Machine-learning estimates:

compound; symmetry; case; method; result
Ge2Se3S; P3m1; at T = 300 K; ML-r²SCAN+rVV10; lattice thermal conductivity κ_pure of isotopically pure material 7 W/mK
silver gold sulfide Ag5Au3S4; P1; at T = 300 K; ML-r²SCAN; lattice thermal conductivity κ_pure of isotopically pure material 0.4 W/mK
dysprosium orthoniobate (DyNbO4); I41/amd; at T = 300 K; ML-r²SCAN; lattice thermal conductivity κ_pure of isotopically pure material 6 W/mK
radium strontium titanium oxide RaSr2TiO5; Cmc21; at T = 300 K; ML-r²SCAN; lattice thermal conductivity κ_pure of isotopically pure material 2.1 W/mK
potassium lanthanum sulfide KLaS4; P4/nbm; at T = 300 K; ML-r²SCAN+rVV10; lattice thermal conductivity κ_pure of isotopically pure material 2.7 W/mK
gadolinium bismuth gallium oxide Gd24BiGa7O48; Cm; temperature: 300; ML-r²SCAN; directionally averaged lattice thermal conductivity κ_l at 300 K for a monoisotopic composition (Peierls–Boltzmann equation, r2SCAN) 4 W/mK
Ag2BeGeSe4; I-4; -; ML-r²SCAN+rVV10; directionally averaged lattice thermal conductivity κ_l at 300 K for a monoisotopic composition (Peierls–Boltzmann equation, r2SCAN) 0.7 W/mK
ZnP2Cl2; R-3m; temperature: 300; ML-r²SCAN+D4; directionally averaged lattice thermal conductivity κ_l at 300 K for a monoisotopic composition (Peierls–Boltzmann equation, r2SCAN) 7 W/mK
magnesium beryllium mercury selenide Mg3Be2HgSe6; Pnnm; at T = 300 K; ML-r²SCAN+rVV10; lattice thermal conductivity κ_pure of isotopically pure material 1.9 W/mK
strontium zirconium selenide Sr3ZrSe5; Pnma; at T = 300 K; ML-r²SCAN; lattice thermal conductivity κ_pure of isotopically pure material 1.0 W/mK
Li6Ac3B11N2O21; Cm; at T = 300 K; ML-r²SCAN; lattice thermal conductivity κ_pure of isotopically pure material 3 W/mK
MgSi(PO4)2; C2/m; at 300 K; ML-r²SCAN; lattice thermal conductivity κ_pure of isotopically pure material 11 W/mK
yttrium bismuth gallium sulfide Y9Bi2Ga3S21; R3; temperature: 300; ML-r²SCAN; directionally averaged lattice thermal conductivity κ_l at 300 K for a monoisotopic composition (Peierls–Boltzmann equation, r2SCAN) 0.8 W/mK
Mg4GeTe5; P3m1; temperature: 300; ML-r²SCAN+rVV10; directionally averaged lattice thermal conductivity κ_l at 300 K for a monoisotopic composition (Peierls–Boltzmann equation, r2SCAN) 2.5 W/mK
SmHfZr4GeTaO16; P2221; temperature: 300; ML-r²SCAN; directionally averaged lattice thermal conductivity κ_l at 300 K for a monoisotopic composition (Peierls–Boltzmann equation, r2SCAN) 1.6 W/mK
GeNb2O6; Cc; at T = 300 K; ML-r²SCAN; lattice thermal conductivity κ_pure of isotopically pure material 4 W/mK
Fr3CsRb2Bi2Te6; P-1; at T = 300 K; ML-r²SCAN+rVV10; lattice thermal conductivity κ_pure of isotopically pure material 0.24 W/mK
Ba9Y2Bi4Mo3O27; P-1; at T = 300 K; ML-r²SCAN; lattice thermal conductivity κ_pure of isotopically pure material 1.0 W/mK
Rb2Ti2O5; C2/m; -; ML-r²SCAN; directionally averaged lattice thermal conductivity κ_l at 300 K for a monoisotopic composition (Peierls–Boltzmann equation, r2SCAN) 2.4 W/mK
calcium palladium oxide CaPd2O5; Pbcn; at T = 300 K; ML-r²SCAN; lattice thermal conductivity κ_pure of isotopically pure material 12 W/mK
zinc orthosilicate (Zn2SiO4); Imma; -; ML-r²SCAN; directionally averaged lattice thermal conductivity κ_l at 300 K for a monoisotopic composition (Peierls–Boltzmann equation, r2SCAN) 6 W/mK
Be3GaSi6Hg3As13; P32; -; ML-r²SCAN; directionally averaged lattice thermal conductivity κ_l at 300 K for a monoisotopic composition (Peierls–Boltzmann equation, r2SCAN) 6 W/mK
CaSnSbAsO10; P-1; at T = 300 K; ML-r²SCAN+U; lattice thermal conductivity κ_pure of isotopically pure material 6 W/mK
Mg3SO6; R-3; at T = 300 K; ML-r²SCAN; lattice thermal conductivity κ_pure of isotopically pure material 11 W/mK